Machine-learning estimates, not calculations

formula	functional	remark	result
interface between Mg(0001) and C49-structured HfSi2(101)	ML-r2SCAN+rVV10	this method has passed no lab check, and failed one on pairs that react	interface separation energy 1.8 J m⁻²
tetragonal CaHCl(001) covered by tetragonal TiAl3(101)	ML-r2SCAN+rVV10	this method failed a lab check: work of separation	work of separation per unit area 0.3 J m⁻²